Crystal; Functional; Remark; Young's modulus E [GPa]
amorphous Si36Zr23Al21Sr20 oxide; ML-r2SCAN+rVV10; a learned potential made the glass; 83
a-Se-Bi-Te (40 at.% Bi and 11 at.% Te, balance Se); ML-r2SCAN+rVV10; a learned potential made the glass; 23.8
a-Si0.407B0.363C0.231:H (9 at.% H, 1.994 g/cm3); ML-r2SCAN+rVV10; a learned potential made the glass; 117
amorphous germanium boron aluminum oxide (Ge0.44B0.3Al0.26O1.72); ML-r2SCAN+rVV10; a learned potential made the glass; 56
amorphous Ge32Si30S38; ML-r2SCAN+rVV10; a learned potential made the glass; 48.4
a-AlMgON (43.6 at.% Al, 2.3 at.% Mg, 27.1 at.% O and 27.1 at.% N); ML-r2SCAN+rVV10; a learned potential made the glass; 197
amorphous indium zinc hafnium aluminum oxide (In0.67Zn0.19Hf0.08Al0.06O1.445); ML-r2SCAN+rVV10; a learned potential made the glass; 110
amorphous Al68B13Ge13La6 oxide; ML-r2SCAN+rVV10; a learned potential made the glass; 123
amorphous tantalum barium titanium germanium oxide (Ta0.58Ba0.19Ti0.12Ge0.11O2.1); ML-r2SCAN+rVV10; a learned potential made the glass; 76
amorphous Ga28As38Ag34; ML-r2SCAN+rVV10; a learned potential made the glass; 53
a-Sb-Te-W-Se (26 at.% Te, 22 at.% W and 9 at.% Se, balance Sb); ML-r2SCAN+rVV10; a learned potential made the glass; 37.6
amorphous Ni67B33 oxide; ML-r2SCAN+rVV10; a learned potential made the glass; 85
a-NbTaON (21 at.% Nb, 10.3 at.% Ta, 49.5 at.% O and 19.2 at.% N); ML-r2SCAN+rVV10; a learned potential made the glass; 110
a-Ta-Hf-O (cation ratio Ta:Hf = 81:19); ML-r2SCAN+rVV10; a learned potential made the glass; 99
amorphous Si74B19Al7 oxide; ML-r2SCAN+rVV10; a learned potential made the glass; 57
amorphous N56Ir39Cu5; ML-r²SCAN; "a learned potential made the glass; the modulus is about 15% above a fully relaxed glass's"; 122